Rough figures, taken from calculations and perturbed at random

Calculations on a nearest-neighbor pair of Zr at a Hf site and C on the O site in polar orthorhombic HfO2 with approximate HSE06 yield a reaction energy gain for C_O(+1) + Zr_Hf(0) → C_O–Zr_Hf(+1) of 0.17 eV.